Machine-learning estimates for known or invented materials:

AlGeNa₄O₂₂Ti₆Y₃ in P2₁/c, no. 14; ML-DFT (r2SCAN); vibrational Helmholtz free energy at 298 K 43 meV atom⁻¹
AlH₅Sr in Pbcm, no. 57; ML-DFT (r2SCAN); vibrational Helmholtz free energy at 298 K 133 meV atom⁻¹
Ag2Ge3Te4 in C2/m; ML-r2SCAN+rVV10; vibrational Helmholtz free energy at 298 K -69 meV atom⁻¹
BInLi₂Se₄ in I4̄, no. 82; ML-DFT (r2SCAN); vibrational Helmholtz free energy at 298 K -4 meV atom⁻¹
NaO₆Y₃ in P1̄, no. 2; ML-DFT (r2SCAN); vibrational Helmholtz free energy at 298 K 29 meV atom⁻¹
MgO₆SrTi₂ in Pmc2₁, no. 26; ML-DFT (r2SCAN); vibrational Helmholtz free energy at 298 K 42 meV atom⁻¹
NbCu3Po4 in P-43m; ML-r2SCAN+rVV10; vibrational Helmholtz free energy at 298 K -52 meV atom⁻¹
ISTe in Pnma, no. 62; ML-DFT (r2SCAN); vibrational Helmholtz free energy at 298 K -56 meV atom⁻¹
B₆Ba₂CdO₁₂ in R3̄, no. 148; ML-DFT (r2SCAN); vibrational Helmholtz free energy at 298 K 80 meV atom⁻¹
Y2Fe2Ge2C in P4mm; ML-DFT (r2SCAN); vibrational Helmholtz free energy at 298 K 1 meV atom⁻¹
Hf2Fe9Ge2P6 in P6/mmm; ML-DFT (r2SCAN); vibrational Helmholtz free energy at 298 K 11 meV atom⁻¹
N₆ORu₂Sr₆ in R3̄, no. 148; ML-DFT (r2SCAN); vibrational Helmholtz free energy at 298 K 3 meV atom⁻¹
Ag₄Se₃Tl in P2/m, no. 10; ML-r2SCAN+rVV10; vibrational Helmholtz free energy at 298 K -79 meV atom⁻¹
BaSn₄Te₅ in R3̄m, no. 166; ML-r2SCAN+rVV10; vibrational Helmholtz free energy at 298 K -82 meV atom⁻¹
O₃SiSn in P2/c, no. 13; ML-DFT (r2SCAN); vibrational Helmholtz free energy at 298 K 50 meV atom⁻¹
Ba₂O₆SmTa in I4/mmm, no. 139; ML-r2SCAN+U; vibrational Helmholtz free energy at 298 K 6 meV atom⁻¹